Machine-learning estimates for real and hypothetical materials (not simulated directly):

Compound  Space group  Case  Method  Remark  Result
a-SrAlON (30.1 at.% Sr, 18.5 at.% Al, 38.6 at.% O and 12.9 at.% N)  -  -  ML-r²SCAN+rVV10  a learned potential made the glass  elastic modulus 76 GPa
amorphous Ba65As35 oxide  -  -  ML-r²SCAN+rVV10  a learned potential made the glass  density 5.19 g/cc
tetragonal Bi₂ErO₄Cl  P4/mmm  Ge_Bi  ML-DFT-HSE06  further charges may be stable; 4f levels left out  (0/+) charge transition level above the VBM 1.41 eV
rhombohedral bismuth selenide  R-3m  (01-18) surface plane  ML-DFT-r2SCAN  -  ΔE_HCOO* (r2SCAN) -0.44 eV
In0.75Al0.25As0.375Sb0.625/In0.9375Ga0.0625As on InAs(001)  -  -  ML-HSE06 + spin-orbit coupling  this method failed a lab check  Ev(In₀.₇₅Al₀.₂₅As₀.₃₇₅Sb₀.₆₂₅) - Ev(In₀.₉₃₇₅Ga₀.₀₆₂₅As) 0.46 eV
SrSnO₃–PbHfₓTi₁₋ₓO₃ (x = 0.75) heterointerface (substrate: LaInO₃(001))  -  -  an ML model of a dielectric-dependent hybrid + spin-orbit coupling  this method failed a lab check  Ev(SrSnO₃) - Ev(PbHf₀.₇₅Ti₀.₂₅O₃) -1.40 eV
hexagonal intermetallic YPd₂  P6₃/mmc  (10-12) surface plane  ML-r²SCAN+rVV10  -  E_vac − EF 3.57 eV
amorphous indium tin scandium oxide (Sn/(In+Sn+Sc) = 0.28, Sc/(In+Sn+Sc) = 0.15)  -  -  ML-r²SCAN with HSE06's shift  a learned potential made the glass; this method failed a lab check  predicted Tauc optical gap 2.50 eV
La5C2I9  P-1  -  ML-r²SCAN+rVV10  -  ΔEf -1.53 eV atom⁻¹
tetragonal intermetallic HfTiPdAu  P4mm  -  ML-DFT-r2SCAN  -  free-carrier plasma frequency 3.95 eV
Cu2GaGePS3  Cm  -  ML-DFT-r2SCAN  -  shear modulus G 42.8 GPa
SnV16Si7O56  R-3  -  ML-DFT-r2SCAN  -  predicted band-gap energy 2.71 eV
tetragonal Th₃Si₂S₃  I4/mmm  (102) surface plane  ML-r²SCAN+rVV10  -  E_vac − EF 3.54 eV
tetragonal Fe₆Ga₂Ge (iron gallium germanide)  I4/mmm  -  ML-DFT-PBEsol  -  shear modulus G 73 GPa
orthorhombic Ba₂Nb₂WO₁₀ (barium niobium tungsten oxide)  Pbca  interstitial Ba (Baᵢ) diffusion, ion charge: 2, path: the easiest  ML-r²SCAN on a learned potential's paths  -  migration barrier 1.45 eV
triclinic SnV₂Br₆ (tin vanadium bromide)  P-1  -  ML-GW (G₀W₀@HSE06)  -  predicted band-gap energy 3.33 eV
monoclinic RhSc₇Se₆S₆  P2₁/m  -  ML-r²SCAN+rVV10  -  shear modulus G 33.1 GPa
hexagonal Y₃FeGaSe₇ (yttrium iron gallium selenide)  P6₃  (10-11) surface plane, from the bulk band edges  ML-DFT-r2SCAN  -  ionization potential 5.15 eV
C3H7N2O4PS  P21/c  -  ML-r²SCAN+rVV10  without LO-TO splitting  highest phonon wavenumber at q = 0 (without LO–TO splitting) 3445 cm⁻¹
triclinic Rb₁₆Zn₈Al₁₆Se₃₉ (rubidium zinc aluminum selenide)  P1  neutral V_Zn, under zinc-rich conditions  ML-r²SCAN+rVV10  -  E_f 0.43 eV
β-Al0.5In0.5GaO3/β-Al1.25Ga0.75O3 on β-Al0.75In0.25GaO3(010)  -  -  an ML model of a dielectric-dependent hybrid + spin-orbit coupling  this method failed a lab check  Ec(β-Al₁.₂₅Ga₀.₇₅O₃) - Ec(β-Al₀.₅In₀.₅GaO₃) 1.41 eV
SnO₂ (101)/monoclinic HfZrO₄ (102) [ferroelectric hafnia (210)] heterojunction, lattice match 2  -  -  ML-r²SCAN+rVV10 with HSE06 band edges  -  Ev(SnO₂) - Ev(HfZrO₄) -0.16 eV
HgMg2Se3  Cc  -  ML-DFT-r2SCAN  -  ε∞ (r2SCAN) 5.66
amorphous Mo-Ta-Zr alloy (24 at.% Ta and 15 at.% Zr, balance Mo)  -  -  ML-DFT-r2SCAN  a learned potential made the glass  density 10.86 g/cc
Pb (100)/monolayer arsenene  -  -  ML-r²SCAN+rVV10 with HSE06 band edges  this method failed a lab check  n-type barrier height 0.62 eV
tetragonal ordered Hg₀.₄Cd₀.₆Se  I-4m2  (1110) surface plane, from the bulk band edges  ML-DFT-HSE06  -  ionization potential 5.96 eV
monoclinic Mn₂Se₃O₁₂  C2/c  -  ML-r²SCAN+U  -  ΔEf -1.08 eV atom⁻¹
amorphous Hf53Si21Mg18Ti8 oxide  -  -  ML-r²SCAN+rVV10  a learned potential made the glass  elastic modulus 123 GPa
monoclinic Ag₂S₅ (silver sulfide)  C2  -  ML-r²SCAN+rVV10  -  predicted band-gap energy 1.03 eV
tetragonal Tl₇NpYPo₂Cl₉  P-4  -  ML-r²SCAN+rVV10  -  predicted band-gap energy 1.18 eV
cubic indium arsenide  F-43m  interstitial In (Inᵢ) diffusion, ion charge: 3, path: the easiest  ML-r²SCAN+rVV10 on a learned potential's paths  -  migration barrier 0.74 eV
amorphous Sn85Zn10Si5 oxide  -  -  ML-r²SCAN+rVV10  a learned potential made the glass  ΔE_form -1.78 eV atom⁻¹